{"formula": "lithium fluoride (100) on a tetragonal zirconia(100) substrate, lattice match 2", "xc": "ML-r²SCAN+rVV10", "interfacial dipole shift [eV]": -0.61}